Estimated by a model fitted to DFT

Calculations on P4/mmm FeNi(001) on I4/mmm TiAl3(001) with estimated r2SCAN+rVV10 yield a work of separation of 3.55 J/m². Calculations on the cubic Mo3Ga(111)/scheelite-type HfGeO4(112) interface with estimated r2SCAN+rVV10 (remark: this method failed a lab check: work of separation) yield a work of separation of 2.63 J/m². Calculations on K(110) on Mo-terminated MoB2(0001) with estimated r2SCAN+rVV10 (remark: this method has passed no lab check, and failed one on pairs that react) yield a work of separation of 1.09 J/m². Calculations on the orthorhombic Pd3B(110)/scheelite-type ZrGeO4(001) interface with estimated r2SCAN+rVV10 (remark: this method failed a lab check: work of separation) yield a work of separation of 1.34 J/m². Calculations on the orthorhombic Ni2Ge(100)/bcc K(100) interface with estimated r2SCAN+rVV10 yield a work of separation of 1.28 J/m². Calculations on the FeB-type ZrGe(001)/cubic Ir(110) interface with estimated r2SCAN+rVV10 yield a work of separation of 4.17 J/m². With estimated r2SCAN+rVV10, we obtain for the CaCu5-type ThIr5(11-21)/D03 LaMg3(111) interface a work of separation of 3.92 J/m². With estimated r2SCAN+rVV10, we obtain for the tetragonal Nb4N5(100)/tetragonal Ba2Nb5O9(001) interface a work of separation of 1.76 J/m². Calculations on the tetragonal W5Si3(110)/tetragonal Fe2B(101) interface with estimated r2SCAN+rVV10 yield a work of separation of 4.91 J/m². Calculations on the hexagonal TaB2(10-11)/thortveitite-type In2Si2O7(010) interface with estimated r2SCAN+rVV10 (remark: this method failed a lab check: work of separation) yield a work of separation of 1.4 J/m². Calculations on R-3m CaCN2(01-12) on Imma Ca3GeO(121) with estimated r2SCAN+rVV10 yield a work of separation of 0.89 J/m². With estimated r2SCAN+rVV10, we obtain for the fcc Rh(111)/B2 ErMg(111) interface a work of separation of 4.22 J/m². With estimated r2SCAN+rVV10, we obtain for the hexagonal C(0001)/cubic InP(111)A interface (remark: this method failed a lab check: work of separation) a work of separation of 0.34 J/m². With estimated r2SCAN+rVV10, we obtain for the hexagonal LaGa2(10-12)/fcc Th(111) interface a work of separation of 2.35 J/m². Calculations on the tetragonal MnIr(110)/hexagonal Ti5Si3(10-10) interface with estimated r2SCAN+rVV10 yield a work of separation of 4.62 J/m². Calculations on Cmcm SrSn(001) on P63/mmc Ti2AlN(0001) with estimated r2SCAN+rVV10 yield a work of separation of 2.11 J/m².